Surrogate-model predictions

## monoclinic hafnia (P21/c), pair made of a S substitutional on O and vanadium in an interstitial position
estimated hybrid DFT (HSE06) results
remark: shallow levels aren't counted
(2-/3-) triple acceptor level below the conduction band: 0.02 eV